Properties predicted by machine learning (not simulated directly)

Calculations on YGdC12O18F18 [P-1] with ML-r2SCAN+rVV10 yield a θD of 271 K.
With ML-r²SCAN, we obtain for Zr2ScMgS4 [Imma] a lowest bulk plasmon energy of 7.1 eV.